{"formula": "InₓGa₁₋ₓAs (x = 0.5625)/In₀.₁₈₇₅Al₀.₈₁₂₅As₀.₅Sb₀.₅ heterojunction, coherently strained to (001)-oriented Zn₀.₂₅Cd₀.₇₅Se", "xc": "ML-HSE06+SOC", "remark": "this method failed a lab check", "electron barrier from the first layer into the second [eV]": 1.08}
{"formula": "In₀.₈₇₅Ga₀.₁₂₅As₀.₅₆₂₅P₀.₄₃₇₅/AlSb heterojunction, coherently strained to (001)-oriented GaAs", "xc": "ML-HSE06+SOC", "remark": "this method failed a lab check", "electron barrier from the first layer into the second [eV]": 0.38}
{"formula": "ZnₓCd₁₋ₓSe (x = 0.25)/InₓAl₁₋ₓP (x = 0.875) heterojunction, coherently strained to (001)-oriented InP", "xc": "ML-HSE06+SOC", "remark": "this method failed a lab check", "electron barrier from the first layer into the second [eV]": 0.38}
{"formula": "InₓAl₁₋ₓP (x = 0.1875)/GaAs₁₋ₓPₓ (x = 0.9375) heterojunction, coherently strained to (001)-oriented AlP", "xc": "ML-HSE06+SOC", "remark": "this method failed a lab check", "electron barrier from the first layer into the second [eV]": 0.47}
{"formula": "In₀.₈₁₂₅Al₀.₁₂₅Ga₀.₀₆₂₅As/InₓAl₁₋ₓAs (x = 0.8125) heterojunction, coherently strained to (001)-oriented In₀.₆₂₅Ga₀.₃₇₅As", "xc": "ML-HSE06+SOC", "remark": "this method failed a lab check", "electron barrier from the first layer into the second [eV]": 0.08}
{"formula": "InP/GaAs₁₋ₓSbₓ (x = 0.9375) heterojunction, coherently strained to (110)-oriented InAs", "xc": "ML-HSE06+SOC", "remark": "this method failed a lab check", "electron barrier from the first layer into the second [eV]": 0.56}
{"formula": "AlₓGa₁₋ₓP (x = 0.75)/GaP₁₋ₓSbₓ (x = 0.6875) heterojunction, coherently strained to (001)-oriented GaAs", "xc": "ML-HSE06+SOC", "remark": "this method failed a lab check", "electron barrier from the first layer into the second [eV]": 0.42}
{"formula": "Ge/InₓGa₁₋ₓAs (x = 0.25) heterojunction, coherently strained to (001)-oriented Ge₀.₉₆₈₇₅Sn₀.₀₃₁₂₅", "xc": "ML-HSE06+SOC", "remark": "this method failed a lab check", "electron barrier from the first layer into the second [eV]": -0.20}
{"formula": "GaSb/In₀.₃₇₅Al₀.₆₂₅As₀.₇₅Sb₀.₂₅ heterojunction, coherently strained to (110)-oriented In₀.₆₈₇₅Al₀.₃₁₂₅As", "xc": "ML-HSE06+SOC", "remark": "this method failed a lab check", "electron barrier from the first layer into the second [eV]": -0.12}
{"formula": "In0.625Al0.375Sb/In0.75Al0.25As0.8125P0.1875 on InAs0.375P0.625(001)", "xc": "ML-HSE06+SOC", "remark": "this method failed a lab check", "electron barrier from the first layer into the second [eV]": -0.59}
{"formula": "GaAs₁₋ₓPₓ (x = 0.125)/AlAs₁₋ₓPₓ (x = 0.125) heterojunction, coherently strained to (110)-oriented GaAs", "xc": "ML-HSE06+SOC", "remark": "this method failed a lab check", "electron barrier from the first layer into the second [eV]": 0.01}
{"formula": "Al0.875Ga0.125N/In0.25Al0.75N on GaN(0001)", "xc": "ML-HSE06+SOC", "remark": "this method failed a lab check", "electron barrier from the first layer into the second [eV]": -1.08}
{"formula": "GaSb/Zn₀.₃₁₂₅Mg₀.₆₈₇₅Se₀.₄₃₇₅Te₀.₅₆₂₅ heterojunction, coherently strained to (001)-oriented InAs", "xc": "ML-HSE06+SOC", "remark": "this method failed a lab check", "electron barrier from the first layer into the second [eV]": 0.36}
{"formula": "HgₓMg₁₋ₓS (x = 0.125)/AlₓGa₁₋ₓAs (x = 0.6875) heterojunction, coherently strained to (001)-oriented InP", "xc": "ML-HSE06+SOC", "remark": "this method failed a lab check", "electron barrier from the first layer into the second [eV]": 0.22}
{"formula": "InₓAl₁₋ₓN (x = 0.3125)/MgₓZn₁₋ₓO (x = 0.375) heterojunction, coherently strained to (0001)-oriented AlN", "xc": "ML-HSE06+SOC", "remark": "this method failed a lab check", "electron barrier from the first layer into the second [eV]": 0.42}
{"formula": "AlAs0.375P0.625/GaAs0.9375Sb0.0625 on In0.375Ga0.625As(001)", "xc": "ML-HSE06+SOC", "remark": "this method failed a lab check", "electron barrier from the first layer into the second [eV]": -0.05}
{"formula": "In₀.₂₅Ga₀.₇₅As₀.₁₂₅Sb₀.₈₇₅/InAs heterojunction, coherently strained to (001)-oriented InAs", "xc": "ML-HSE06+SOC", "remark": "this method failed a lab check", "electron barrier from the first layer into the second [eV]": -0.67}
{"formula": "Sn/AlAs0.5Sb0.5 on GaSb(001)", "xc": "ML-HSE06+SOC", "remark": "this method failed a lab check", "electron barrier from the first layer into the second [eV]": 0.33}
{"formula": "In₀.₅₆₂₅Al₀.₀₆₂₅Ga₀.₃₇₅As/In₀.₄₃₇₅Al₀.₅₆₂₅As₀.₅Sb₀.₅ heterojunction, coherently strained to (001)-oriented GaSb", "xc": "ML-HSE06+SOC", "remark": "this method failed a lab check", "electron barrier from the first layer into the second [eV]": 0.84}
{"formula": "Ge/GaAs₁₋ₓPₓ (x = 0.0625) heterojunction, coherently strained to (001)-oriented GaAs", "xc": "ML-HSE06+SOC", "remark": "this method failed a lab check", "electron barrier from the first layer into the second [eV]": 0.03}
{"formula": "GaAs₁₋ₓPₓ (x = 0.375)/Al₀.₇₅Ga₀.₂₅As₀.₆₈₇₅P₀.₃₁₂₅ heterojunction, coherently strained to (110)-oriented GaP", "xc": "ML-HSE06+SOC", "remark": "this method failed a lab check", "electron barrier from the first layer into the second [eV]": -0.40}
{"formula": "In0.625Al0.0625Ga0.3125P/Si0.9375Sn0.0625 on GaAs(001)", "xc": "ML-HSE06+SOC", "remark": "this method failed a lab check", "electron barrier from the first layer into the second [eV]": -0.52}
{"formula": "InP/In₀.₃₇₅Al₀.₆₂₅As₀.₇₅Sb₀.₂₅ heterojunction, coherently strained to (001)-oriented GaAs", "xc": "ML-HSE06+SOC", "remark": "this method failed a lab check", "electron barrier from the first layer into the second [eV]": 0.36}
{"formula": "GaAs/AlₓGa₁₋ₓAs (x = 0.375) heterojunction, coherently strained to (001)-oriented GaSb", "xc": "ML-HSE06+SOC", "remark": "this method failed a lab check", "electron barrier from the first layer into the second [eV]": 0.36}
{"formula": "ZnSe/AlAs heterojunction, coherently strained to (001)-oriented GaAs₀.₇₅P₀.₂₅", "xc": "ML-HSE06+SOC", "remark": "this method failed a lab check", "electron barrier from the first layer into the second [eV]": 0.05}
{"formula": "InₓGa₁₋ₓAs (x = 0.125)/In₀.₈₁₂₅Ga₀.₁₈₇₅As₀.₅P₀.₅ heterojunction, coherently strained to (110)-oriented GaAs₀.₄₃₇₅Sb₀.₅₆₂₅", "xc": "ML-HSE06+SOC", "remark": "this method failed a lab check", "electron barrier from the first layer into the second [eV]": 0.17}
{"formula": "CdS₀.₃₁₂₅Se₀.₅₆₂₅Te₀.₁₂₅/In₀.₀₆₂₅Al₀.₆₂₅Ga₀.₃₁₂₅Sb heterojunction, coherently strained to (110)-oriented Hg₀.₀₆₂₅Cd₀.₉₃₇₅Se", "xc": "ML-HSE06+SOC", "remark": "this method failed a lab check", "electron barrier from the first layer into the second [eV]": 1.16}
{"formula": "In₀.₁₈₇₅Al₀.₆₂₅Ga₀.₁₈₇₅As/AlₓGa₁₋ₓAs (x = 0.5) heterojunction, coherently strained to (110)-oriented Al₀.₄₃₇₅Ga₀.₅₆₂₅As₀.₅₆₂₅Sb₀.₄₃₇₅", "xc": "ML-HSE06+SOC", "remark": "this method failed a lab check", "electron barrier from the first layer into the second [eV]": -0.07}
{"formula": "InₓGa₁₋ₓAs (x = 0.4375)/Al₀.₅Ga₀.₅As₀.₅Sb₀.₅ heterojunction, coherently strained to (001)-oriented In₀.₃₇₅Al₀.₆₂₅As", "xc": "ML-HSE06+SOC", "remark": "this method failed a lab check", "electron barrier from the first layer into the second [eV]": 0.94}
{"formula": "InₓAl₁₋ₓAs (x = 0.0625)/Al₀.₈₇₅Ga₀.₁₂₅As₀.₆₂₅Sb₀.₃₇₅ heterojunction, coherently strained to (001)-oriented In₀.₂₈Al₀.₇₂As", "xc": "ML-HSE06+SOC", "remark": "this method failed a lab check", "electron barrier from the first layer into the second [eV]": 0.18}
{"formula": "ZnₓMg₁₋ₓS (x = 0.9375)/ZnS₁₋ₓSeₓ (x = 0.5) heterojunction, coherently strained to (001)-oriented ZnSe₀.₉₃₇₅Te₀.₀₆₂₅", "xc": "ML-HSE06+SOC", "remark": "this method failed a lab check", "electron barrier from the first layer into the second [eV]": -0.07}
{"formula": "MgS₁₋ₓSeₓ (x = 0.625)/In₀.₉₃₇₅Al₀.₀₆₂₅As₀.₂₅P₀.₇₅ heterojunction, coherently strained to (110)-oriented GaAs", "xc": "ML-HSE06+SOC", "remark": "this method failed a lab check", "electron barrier from the first layer into the second [eV]": -0.60}